| compound | space group | theory | estimated bandgap [eV] |
|---|---|---|---|
| TlHP2O7 | P21/c | ML-HSE | 3.9 |
| Ba4Co3O10 | P3 | ML-HSE | 2.5 |
| Ba3ZnIr2O9 | P63/mmc | ML-HSE | 0.8 |
| Cs2Ge2C2O9 | P21/m | ML-HSE | 5.7 |
| ordered Bi2Te2.5Se0.5 | Cm | ML-HSE | 0.7 |
| In6Te2As6S5 | I-42m | ML-HSE | 0.9 |
| Hf2CaLi2N4 | P4bm | ML-HSE | 2.1 |
| Ac2LiHS3 | Immm | ML-DD-RSH-CAM | 2.6 |